Ir(111) on V-ended SrVO3(001) (cubic perovskite structure) | ML-r²SCAN+rVV10 (remark: this method failed a lab check) | ideal work of separation (W$_{sep}$) 1.74 J/m²
Rh(111)–VC(001) interface | ML-r²SCAN+rVV10 (remark: this method failed a lab check) | ideal work of separation (W$_{sep}$) 3.55 J/m²
Pt$_3$Sn(111)–BaO-ended BaTiO$_3$(001) interface | ML-r²SCAN+rVV10 (remark: this method failed a lab check) | ideal work of separation (W$_{sep}$) 0.79 J/m²
Zn(0001)–MgF$_2$(100) interface | ML-r²SCAN+rVV10 (remark: this method failed a lab check) | ideal work of separation (W$_{sep}$) 0.24 J/m²
Ni(001)–IrO$_2$(101) interface | ML-r²SCAN+rVV10 (remark: this method failed a lab check) | ideal work of separation (W$_{sep}$) 3.37 J/m²
Pb(111)–NbC(001) interface | ML-r²SCAN+rVV10 (remark: this method failed a lab check) | ideal work of separation (W$_{sep}$) 1.01 J/m²
Ni(111)–Sr$_2$TiO$_4$(001) interface | ML-r²SCAN+rVV10 (remark: this method failed a lab check) | ideal work of separation (W$_{sep}$) 1.14 J/m²
W(110)–diamond-type C(110) interface | ML-r²SCAN+rVV10 (remark: this method failed a lab check) | ideal work of separation (W$_{sep}$) 5.75 J/m²
Al(111) on Al2SiO5(101) (andalusite structure) | ML-r²SCAN+rVV10 (remark: this method failed a lab check) | ideal work of separation (W$_{sep}$) 0.74 J/m²
V(110)–β-gallia-type Ga$_2$O$_3$(100) interface | ML-r²SCAN+rVV10 (remark: this method failed a lab check) | ideal work of separation (W$_{sep}$) 2.25 J/m²
CuPd(110)–CaWO$_4$(001) interface | ML-r²SCAN+rVV10 (remark: this method failed a lab check) | ideal work of separation (W$_{sep}$) 0.68 J/m²
Ga(010)–LaOBr(001) interface | ML-r²SCAN+rVV10 (remark: this method failed a lab check) | ideal work of separation (W$_{sep}$) 0.23 J/m²
Ir(001)–LiCl(001) interface | ML-r²SCAN+rVV10 (remark: this method failed a lab check) | ideal work of separation (W$_{sep}$) 0.58 J/m²
K(110) on Mg-ended KMgF3(001) (cubic perovskite structure) | ML-r²SCAN+rVV10 (remark: this method failed a lab check) | ideal work of separation (W$_{sep}$) 0.34 J/m²
Fe(110)–MoN(10$\bar{1}$0) interface | ML-r²SCAN+rVV10 (remark: this method failed a lab check) | ideal work of separation (W$_{sep}$) 3.53 J/m²
Ta(110)–SrMoO$_4$(001) interface | ML-r²SCAN+rVV10 (remark: this method failed a lab check) | ideal work of separation (W$_{sep}$) 2.12 J/m²
Pt(001) on Ti-ended Ti3SiC2(0001) (312 MAX structure) | ML-r²SCAN+rVV10 (remark: this method failed a lab check) | ideal work of separation (W$_{sep}$) 6.36 J/m²
Tl(0001) on Sr2TiO4(001) (K2NiF4 structure) | ML-r²SCAN+rVV10 (remark: this method failed a lab check) | ideal work of separation (W$_{sep}$) 0.56 J/m²
In(101)–Li$_2$CO$_3$(001) interface | ML-r²SCAN+rVV10 (remark: this method failed a lab check) | ideal work of separation (W$_{sep}$) 0.29 J/m²
La(111)–NaTaO$_3$(001) interface | ML-r²SCAN+rVV10 (remark: this method failed a lab check) | ideal work of separation (W$_{sep}$) 1.80 J/m²
Rh(001) on Ga2O3(010) (β-gallia structure) | ML-r²SCAN+rVV10 (remark: this method failed a lab check) | ideal work of separation (W$_{sep}$) 2.36 J/m²
Al(001)–K-ended KMgF$_3$(001) interface | ML-r²SCAN+rVV10 (remark: this method failed a lab check) | ideal work of separation (W$_{sep}$) 0.23 J/m²
TiN(001)–IrO$_2$(101) interface | ML-r²SCAN+rVV10 (remark: this method failed a lab check) | ideal work of separation (W$_{sep}$) 3.00 J/m²
Pt(001) on TiSi-ended Ti5Si3(10−11) (Mn5Si3 structure) | ML-r²SCAN+rVV10 (remark: this method failed a lab check) | ideal work of separation (W$_{sep}$) 5.31 J/m²
Cd(0001)–Ti-ended Ti$_2$GaC(0001) interface | ML-r²SCAN+rVV10 (remark: this method failed a lab check) | ideal work of separation (W$_{sep}$) 2.96 J/m²
Pb(001)–WSi-ended W$_5$Si$_3$(110) interface | ML-r²SCAN+rVV10 (remark: this method failed a lab check) | ideal work of separation (W$_{sep}$) 1.99 J/m²
Ce(001)–VN(001) interface | ML-r²SCAN+rVV10 (remark: this method failed a lab check) | ideal work of separation (W$_{sep}$) 2.36 J/m²
V(110) on ZrN(001) (rock salt structure) | ML-r²SCAN+rVV10 (remark: this method failed a lab check) | ideal work of separation (W$_{sep}$) 3.31 J/m²
Pb(001)–Mo$_2$N(001) interface | ML-r²SCAN+rVV10 (remark: this method failed a lab check) | ideal work of separation (W$_{sep}$) 1.67 J/m²
CuAu(101)–Ti-ended Ti$_2$AlN(0001) interface | ML-r²SCAN+rVV10 (remark: this method failed a lab check) | ideal work of separation (W$_{sep}$) 4.30 J/m²
Nb(110)–MgWO$_4$(010) interface | ML-r²SCAN+rVV10 (remark: this method failed a lab check) | ideal work of separation (W$_{sep}$) 1.48 J/m²
Cu$_3$Au(111)–LaScO$_3$(001) interface | ML-r²SCAN+rVV10 (remark: this method failed a lab check) | ideal work of separation (W$_{sep}$) 1.13 J/m²